Note: every value here is a machine-learned estimate of the named method's result; none was calculated or measured. Some random noise has been added.

Within the estimated HSE06 approximation, the binding energy (neutral pair from neutral constituents, positive means attraction) for a nearest-neighbor Sb_{Si}–Cu_{i} pair in Si takes the value 0.3 eV.
In the estimated HSE06 description of the selenium-iron pair (Se$_\text{Ge}$–Fe$_\text{i}$) in zinc-blende GeSi (compositionally ordered alloy), the pairing energy (> 0 is attractive) for neutral pair from neutral constituents is about 1.19 eV.
Going by estimated r2SCAN, the interfacial work of separation for Ta<sub>2</sub>B(101) coated with Nb(110), with O at 6.9 atoms per nm² at the boundary (remark: not checked against measurements) should be 3.06 J/m².
Within estimated r²SCAN+rVV10, the interfacial work of separation for the W(110)/ZnO(10-10) interface after the addition of 5.0e14 Zr atoms per square centimetre (remark: this method failed a lab check: a work of adhesion's change between two substrates) comes to 3.4 J/m².
What does estimated HSE06 give for the binding energy (positive if they attract) (between neutral defects) of a titanium–fluorine defect pair (Ti_Ge–F_i) in diamond-cubic Ge (Fd-3m, no. 227)? 2.3 eV.
Estimated r2SCAN puts the dopant segregation energy (positive if the dopant prefers the semiconductor interior to every interface site) for one Fe atom in an interstitial position placed at the ScRh<sub>3</sub>-on-Si(100) interface (remark: an idealized interface) at -2.3 eV.
Q: What is the estimated HSE06 trapping energy (energy released when the neutral cluster binds one more neutral interstitial) for Pd at an interstitial site held at a dopant-vacancy complex of composition BV in diamond cubic Si? A: about 3.9 eV.
Note that the estimated HSE06 Eb (> 0 is attractive) for neutral pair from neutral constituents for the complex formed by substitutional indium and substitutional strontium (In_Ge–Sr_Ge) in α-germanium is 0.9 eV.
Based on estimated HSE06, the binding energy (positive if they attract) (between neutral defects) for lanthanum at a substitutional site paired with tantalum in an interstitial position (La_Ge–Ta_i) in diamond-cubic germanium is estimated at 2.0 eV.
Within the estimated HSE06 approximation, the binding energy E<sub>b</sub> (neutral defects, positive = bound) for As on O's site next to interstitial Ni in wurtzite ZnO (P63mc) takes the value 2.16 eV.
Applied to the C_Mo substitutional defect and substitutional Se on the Mo site on neighbouring sites in single-layer MoTe<sub>2</sub>, estimated HSE06 gives the binding energy (cost of moving the two defects far apart, all species neutral) as 0.45 eV.
